Estimates, from a fitted model

Each compound, then its ML-estimated lattice constant a [Å]
Ga3Pt (P6_3/mmc, no. 194): 5.920
KRb2YF6 (Fm-3m, no. 225): 8.90
Rh2GaN (P6_3/mmc, no. 194): 3.596
InBi0.8Cl0.2Se (P2_13, no. 198): 8.78
La4Si3Te6O6 (R-3, no. 148): 7.34
Sr6FeN5 (P6_3/mcm, no. 193): 7.46
NH6SiBC2Br2 (R3c, no. 161): 10.62
CaPt (P6_3/mmc, no. 194): 3.829